Task: estimate the ML-r2SCAN+rVV10 result for the (301) surface of Hf3Sn2 (P4/mbm).
Answer: surface energy 1.74 J/m2

Task: estimate the ML-DFT (r2SCAN) result for the (001) surface of Y4Pu3O10 (I4/mmm).
Answer: surface energy 1.05 J/m2

Task: estimate the ML-DFT (r2SCAN) result for the (21-30) AlSi2 surface (P6222).
Answer: surface energy 0.96 J/m2

Q: What does ML-DFT (PBEsol) give for the (0001) HfTiSi surface (P-6m2)?
A: The surface energy is 2.38 J/m2.

Task: estimate the ML-DFT (r2SCAN) result for the (1-11) surface of Cu6Mg2Ge (P-1).
Answer: surface energy 1.15 J/m2

Task: estimate the ML-DFT (r2SCAN) result for the (10-11) surface of Ti11CoB24 (R-3m).
Answer: surface energy 3.25 J/m2

Q: What does ML-DFT (r2SCAN) give for the (001) Fe2Sb surface (P4/nmm)?
A: The surface energy is 0.38 J/m2.

Q: What does ML-DFT (PBEsol) give for the (211) L21 TmAg2In surface?
A: The surface energy is 1.31 J/m2.

Q: What does ML-r2SCAN+rVV10 give for the (100) Ba3Dy2Zn2As2O5 surface (P42/mnm)?
A: The surface energy is 1.03 J/m2.

Q: What does ML-DFT (r2SCAN) give for the (100) surface of TaMoNi6 (Pmm2)?
A: The surface energy is 2.49 J/m2.

Task: estimate the ML-DFT (r2SCAN) result for the (110) Zn4Ge5P6Po surface (F-43m).
Answer: surface energy 0.75 J/m2

Q: What does ML-r2SCAN+D4 give for the (112) LaPrO2I2 surface (P4mm)?
A: The surface energy is 0.57 J/m2.